Machine-learning estimates, not calculations

Compound & Space group & System & Theory & Migration barrier [eV] \\
\hline
3C-SiC & F4̄3m & V_Si-mediated I_Si diffusion, q=+3 & ML-predicted hybrid DFT (HSE06) & 6.81 \\
fluorite-type CaF₂ & Fm3̄m & Zrᵢ migration, q=0 & estimated hybrid DFT (HSE06) & 1.26 \\
monoclinic ZrO₂ & P2₁/c & Wᵢ migration, q=0 & estimated DFT (r2SCAN) & 2.75 \\
garnet Al₅Y₃O₁₂ & Ia3̄d & V_O-mediated S_O diffusion, q=+2 & ML-estimated DFT (r2SCAN) & 1.81 \\
rhombohedral AlLaO₃ & R3̄c & Nᵢ migration, q=-3 & ML-estimated DFT (r2SCAN) & 1.66 \\
ZnS & F-43m & La migration by the vacancy mechanism, zinc-blende, on Zn's site, paired with a vacancy of Zn, charge -1 & estimated DFT (r2SCAN) & 1.92 \\
zinc-blende InP & F4̄3m & Oᵢ migration, q=-2 & ML-DFT (r2SCAN) & 1.84 \\
rhombohedral TaLiO₃ & R3c & Bᵢ migration, q=+1 & ML-predicted hybrid DFT (HSE06) & 1.24 \\
rutile TiO₂ & P4₂/mnm & Coᵢ migration, q=0 & surrogate DFT (r2SCAN) & 0.56 \\
wurtzite BeO & P6₃mc & Gaᵢ migration, q=0 & ML-predicted hybrid DFT (HSE06) & 1.19 \\
SnO2 & P42/mnm & I migration by the vacancy mechanism, rutile, on O's site, paired with a vacancy of O, charge +3 & ML-DFT (r2SCAN) & 2.46 \\
zinc-blende BN & F4̄3m & V_B-mediated Cd_B diffusion, q=-4 & ML-predicted DFT (r2SCAN) & 3.24 \\